{"formula": "KHf2TiN4", "sg": "R3m", "xc": "ML-r2SCAN", "plasma energy ħω_p [eV]": 3.10}
{"formula": "SrCaRhHf2", "sg": "P4/mmm", "xc": "ML-r2SCAN", "plasma energy ħω_p [eV]": 2.86}
{"formula": "PdMnAl4", "sg": "Pmma", "xc": "ML-r2SCAN", "plasma energy ħω_p [eV]": 3.07}
{"formula": "Y2ScPtGa3Ge2", "sg": "Amm2", "xc": "ML-r2SCAN", "plasma energy ħω_p [eV]": 3.38}
{"formula": "CaLaNi8B2", "sg": "P6/mmm", "xc": "ML-r2SCAN", "plasma energy ħω_p [eV]": 3.05}
{"formula": "Zr3Ti3CoMo", "sg": "C2/m", "xc": "ML-r2SCAN", "plasma energy ħω_p [eV]": 2.43}
{"formula": "Ir2In3", "sg": "Immm", "xc": "ML-r2SCAN", "plasma energy ħω_p [eV]": 5.16}
{"formula": "TiTa2O4S2", "sg": "C2/m", "xc": "ML-r2SCAN+rVV10", "plasma energy ħω_p [eV]": 2.20}
{"formula": "Cu2WGa", "sg": "F-43m", "xc": "ML-r2SCAN", "plasma energy ħω_p [eV]": 5.33}
{"formula": "VFeRuGe", "sg": "I-4m2", "xc": "ML-r2SCAN", "plasma energy ħω_p [eV]": 3.55}
{"formula": "ZrTi2In4", "sg": "I4/mmm", "xc": "ML-r2SCAN", "plasma energy ħω_p [eV]": 2.71}
{"formula": "Ag2PdGa", "sg": "F-43m", "xc": "ML-r2SCAN", "plasma energy ħω_p [eV]": 8.06}
{"formula": "Ba3Al2Mn7", "sg": "R-3m", "xc": "ML-r2SCAN", "plasma energy ħω_p [eV]": 1.72}
{"formula": "Ba3Sr2In4", "sg": "C2/m", "xc": "ML-r2SCAN", "plasma energy ħω_p [eV]": 1.73}
{"formula": "Mg4In2Ag6Sb3Rh2", "sg": "P63/mmc", "xc": "ML-r2SCAN", "plasma energy ħω_p [eV]": 3.99}
{"formula": "CuLaPt2", "sg": "Fd-3m", "xc": "ML-r2SCAN", "plasma energy ħω_p [eV]": 3.19}
{"formula": "La2ScSi2", "sg": "Immm", "xc": "ML-r2SCAN", "plasma energy ħω_p [eV]": 2.24}
{"formula": "ZnZr6N4", "sg": "Cmcm", "xc": "ML-r2SCAN+rVV10", "plasma energy ħω_p [eV]": 3.00}
{"formula": "Ba2Au3GeAl4", "sg": "I41md", "xc": "ML-r2SCAN", "plasma energy ħω_p [eV]": 4.16}
{"formula": "V2Rh9Ir", "sg": "P4/mmm", "xc": "ML-r2SCAN", "plasma energy ħω_p [eV]": 5.17}
{"formula": "Y3GaNi6SnIr", "sg": "Pc", "xc": "ML-r2SCAN", "plasma energy ħω_p [eV]": 2.66}
{"formula": "Y3Rh5Ga2", "sg": "P4/mbm", "xc": "ML-r2SCAN", "plasma energy ħω_p [eV]": 3.27}
{"formula": "Sc5Co2Zn", "sg": "I4/mcm", "xc": "ML-r2SCAN", "plasma energy ħω_p [eV]": 1.92}
{"formula": "MgIrPtIn", "sg": "P2/m", "xc": "ML-r2SCAN", "plasma energy ħω_p [eV]": 5.80}
{"formula": "Pt2Ag2Hg3", "sg": "R-3m", "xc": "ML-r2SCAN", "plasma energy ħω_p [eV]": 6.30}
{"formula": "La2Cu2Si3", "sg": "P63/mmc", "xc": "ML-r2SCAN", "plasma energy ħω_p [eV]": 2.88}
{"formula": "TiTcB2", "sg": "Amm2", "xc": "ML-r2SCAN", "plasma energy ħω_p [eV]": 4.80}
{"formula": "CaAg3", "sg": "Pm-3n", "xc": "ML-r2SCAN", "plasma energy ħω_p [eV]": 4.78}
{"formula": "BaZr5Nd4", "sg": "P4/mmm", "xc": "ML-r2SCAN", "plasma energy ħω_p [eV]": 2.96}
{"formula": "Ga6Ta2Al", "sg": "P-1", "xc": "ML-r2SCAN", "plasma energy ħω_p [eV]": 3.73}
{"formula": "Hf4BC3", "sg": "Pm-3m", "xc": "ML-r2SCAN", "plasma energy ħω_p [eV]": 4.25}
{"formula": "Mg2Pt3Al2", "sg": "C2/m", "xc": "ML-r2SCAN", "plasma energy ħω_p [eV]": 5.60}